# Properties predicted by machine learning for real and hypothetical materials (not calculations)

According to ML-r2SCAN, B1 O4 Sr1 Y1 (P2_1/m) has a static εr of 13.2.
At the ML-r2SCAN level, C31 Si29 (Cm) shows a static εr of 9.8.
According to ML-r²SCAN+U, with HSE06's ε∞, NiZnP2O7 (C2) has a static εr of 9.7.
According to ML-r²SCAN and r²SCAN+rVV10, In1 P1 S4 (R32) has a static εr of 7.7.
At the ML-r²SCANh level, La10 O10 S2 Te3 (P1) shows a static εr of 19.7.
According to ML-r²SCAN and HSE06, Ba1 Cu4 Sr1 Te4 (P2_1/m) has a static εr of 14.9.
According to ML-r²SCAN+U, SrV3O7 (Pnma) has a static εr of 7.9.
According to ML-r2SCAN, N3 Sc1 Sr2 (P-1) has a static εr of 15.9.
At the ML-r2SCAN level, perovskite LaTmO3 shows a static εr of 33.8.
At the ML-r2SCAN level, Al3 K1 N4 Sr1 (P-1) shows a static εr of 13.1.
According to ML-r2SCAN, Mg2Zn17Cd16Te31O4 (Cmm2) has a static εr of 11.1.
At the ML-r2SCAN level, NaPPtO5 (P21/m) shows a static εr of 7.9.
At the ML-r²SCAN+U+rVV10 and HSE06 level, Ir1 Ni1 O6 Pt1 Rh1 (R3) shows a static εr of 11.8.
According to ML-r²SCANh, Cu1 Ga1 Lu1 Np2 O8 (P-1) has a static εr of 17.7.
According to ML-r²SCAN and r²SCAN+rVV10, ordered WTe0.5Se1.5 (P3m1) has a static εr of 13.1.
According to ML-r²SCAN and r²SCAN+rVV10, Ba2 K2 Np2 S11 Sn1 U1 (P2_1/c) has a static εr of 16.1.
At the ML-r²SCANh level, AcSc2Cu3Se6 (P31c) shows a static εr of 16.6.
According to ML-r²SCAN and r²SCAN+rVV10, Ge1 Hg2 Se4 (Cm) has a static εr of 17.5.
At the ML-r²SCAN and r²SCAN+rVV10 level, Ag2 Ba1 Se2 (P-3m1) shows a static εr of 13.6.
According to ML-r2SCAN, Ca3 Ge3 Hg1 O12 Sn1 (R3m) has a static εr of 18.5.
At the ML-r²SCAN+rVV10 level, K2ZrSnTe4S (P212121) shows a static εr of 14.6.
According to ML-r²SCAN+U and HSE06, Ag7 F20 Fe1 Ni5 (P-31c) has a static εr of 7.5.
According to ML-r2SCAN, Al1 Ga1 O12 Pb2 Sb2 (P-3) has a static εr of 14.7.
At the ML-r2SCAN level, MgZn3F8 (Immm) shows a static εr of 7.2.